an ML model of a dielectric-dependent hybrid with spin–orbit coupling gives the β-Al0.5In0.25Ga1.25O3/β-AlInxGa1−xO3 (x = 0.5) heterojunction, pseudomorphic on β-Ga2O3(010) (remark: this method failed a lab check) a band offset CBM(second layer) − CBM(first layer) of -0.19 eV.